Rough figures, taken from calculations and perturbed at random

approximate hybrid DFT (HSE06) predicts that silicon-site phosphorus complexed with silicon-site tin in α-quartz SiO2 (P3221) (remark: the host may rearrange around P_Si–Sn_Si(-1)) has a transition level above valence band (0/-1) of 4.78 eV.
approximate hybrid DFT (HSE06) predicts that W on Hf's site next to a vacancy of Hf in HfZrO4 (Pc) (an ordered alloy) (remark: some electrons of W_Hf–v_Hf(-7) may be the host's own; W_Hf–v_Hf(-7) may not be converged; W_Hf–v_Hf can rearrange into a lower defect; some electrons of W_Hf(-3) may be the host's own; v_Hf can rearrange into a lower defect; a level of W_Hf–v_Hf may be missing) has a binding energy (positive if they attract) (W_Hf(-3) + v_Hf(-4) → W_Hf–v_Hf(-7)) of -0.71 eV.
approximate hybrid DFT (HSE06) predicts that oxygen-site fluorine complexed with a scandium vacancy in C-type Sc2O3 has a binding energy (positive if they attract) (F_O(+1) + v_Sc(-3) → F_O–v_Sc(-2)) of 1.61 eV.
approximate hybrid DFT (HSE06) predicts that sulfur-site chlorine complexed with sulfur-site selenium in 2H-MoS2 (remark: Cl_S–Se_S(0) has its parts in two layers) has a transition level above valence band (+1/0) of 0.9 eV.
approximate hybrid DFT (HSE06) gives aluminum-site beryllium complexed with aluminum-site zinc in wurtzite AlN (P63mc) a transition level above valence band (+1/0) of 0.08 eV.
approximate hybrid DFT (HSE06) gives Si on B's site next to a vacancy of B in BN (F-43m) (remark: v_B(-3) may not be converged) a binding energy (positive if they attract) (Fermi level at the conduction band's bottom) of 2.8 eV.
approximate hybrid DFT (HSE06) gives Ca on La's site next to Mg on Al's site in rhombohedral LaAlO3 (R-3c) (remark: the host may rearrange around Ca_La–Mg_Al(+1)) a binding energy (positive if they attract) (Ca_La(0) + Mg_Al(+1) → Ca_La–Mg_Al(+1)) of 0.8 eV.
approximate hybrid DFT (HSE06) predicts that silicon-site phosphorus complexed with the hydrogen interstitial in Si2N2O (Cmc21) (remark: P_Si–H_i(+2) is lower with its parts further apart) has a transition level above valence band (+2/0) of 2.71 eV.
approximate hybrid DFT (HSE06) gives zirconium-site niobium complexed with an oxygen vacancy in monoclinic ZrO2 a binding energy (positive if they attract) (Nb_Zr(-1) + v_O(0) → Nb_Zr–v_O(-1)) of 0.48 eV.
approximate hybrid DFT (HSE06) gives oxygen-site fluorine complexed with oxygen-site nitrogen in rutile GeO2 (P42/mnm) a binding energy (positive if they attract) (F_O(+1) + N_O(0) → F_O–N_O(+1)) of 0.17 eV.
approximate hybrid DFT (HSE06) predicts that oxygen-site fluorine complexed with oxygen-site fluorine in cubic Y2O3 has a transition level above valence band (-1/-2) of 5.64 eV.
approximate hybrid DFT (HSE06) gives C on Ge's site next to N on Ge's site in diamond-cubic Ge (Fd-3m) a binding energy (positive if they attract) (C_Ge(0) + N_Ge(-1) + e⁻ → C_Ge–N_Ge(-2)) of 0.51 eV.
approximate DFT (r2SCAN) predicts that sulfur interstitial migration in fluorite-type CaF2 (Fm-3m) (-2 charge state) (remark: r2SCAN's barrier changed by -0.87 eV from the smaller supercell to the larger, so it may not be converged in the cell's size; In r2SCAN a form with the displaced host atom further from the guest, or the host further rearranged, lies up to 0.8 eV below the lowest compact form; The lowest form's or the saddle's largest moves, in the smaller cell and then in HSE06, add up to over 0.8 Å, so HSE06's value is less sure) has a migration barrier (within the (1 1 1) plane) of 0.18 eV.
approximate hybrid DFT (HSE06) gives a vacancy of C next to a vacancy of C in 4H-SiC (P63mc) a transition level above valence band (+2/+1) of 1.76 eV.
approximate hybrid DFT (HSE06) gives a silicon-on-nitrogen antisite complexed with the oxygen interstitial in beta-Si3N4 (remark: Si_N–O_i can rearrange into a lower defect) a binding energy (positive if they attract) (between neutral defects) of 4.25 eV.
approximate hybrid DFT (HSE06) gives gallium-site beryllium complexed with gallium-site magnesium in wurtzite GaN (remark: the host may rearrange around Be_Ga–Mg_Ga(+1)) a transition level above valence band (+1/-1) of 0.39 eV.